A fitted model's guesses:

Q: What does ML-r²SCAN give for the (111) surface of MgTi13B2N [Pm]?
A: The surface energy is 2.04 J/m2.